a Ga$_{0.8125}$In$_{0.1875}$P/Al$_{0.6875}$In$_{0.3125}$P heterostructure, pseudomorphic on Si$_{0.95}$Ge$_{0.05}$(001) was studied in ML-HSE06 + SOC (remark: this method failed a lab check), where its E$_c$(In$_{0.3125}$Al$_{0.6875}$P) - E$_c$(In$_{0.1875}$Ga$_{0.8125}$P) equals -0.3 eV.

A pair of Bi_Cu and Cu_Bi antisite defects in Zr$_6$CuBi$_2$ (space group P$\bar{6}$2m) (charge: 0) was studied in ML-r2SCAN, where its antisite pair formation energy (nearby sites) equals 1.6 eV.

Within ML-r2SCAN, CaMnP4O12 (space group C2/c) is found to have a shear modulus G of 26 GPa.

The (101) surface of Ba3MgZn2 (space group P4/mmm) was studied in ML-PBEsol, where its surface energy per unit area equals 0.5 J m⁻².